Surrogate-model predictions for possibly hypothetical materials.

compound; space group; case; method; remark; result
Bi(0001) bonded to orthorhombic perovskite-type LaScO3(001); -; -; ML-r²SCAN+rVV10 with HSE06 band edges; -; Schottky barrier Φn 3.11 eV
ScSnO(LaO3); Pnma; calculated at 300 K; ML-DFT-r2SCAN; -; kL (no isotope scattering) 3.4 W/mK
amorphous Si81Ga19 oxide; -; -; ML-DFT-r2SCAN; a learned potential made the glass; static relative permittivity εr 4.52
AlAs0.5625P0.4375/In0.1875Al0.75Ga0.0625As0.625Sb0.375 on InP(001); -; -; ML-HSE06+SOC; this method failed a lab check; valence band offset (AlAs0.5625P0.4375 relative to In0.1875Al0.75Ga0.0625As0.625Sb0.375) -0.55 eV